Machine-learning estimates, not calculations

* cubic LaPd3(111)/cubic Ir(111) stack: ML-predicted r2SCAN+rVV10 work of separation 3.5 J/m²
* I4/mmm In(001) on Pnma BaI2(100): ML-predicted r2SCAN+rVV10 (remark: this method failed a lab check: work of separation) work of separation 0.2 J/m²
* Im-3m Fe(100) on Pm-3m ThTe(110): ML-predicted r2SCAN+rVV10 work of separation 2.9 J/m²
* Fm-3m PtSn2(111) on P6/mmm ThNi2(10-10): ML-predicted r2SCAN+rVV10 work of separation 2.8 J/m²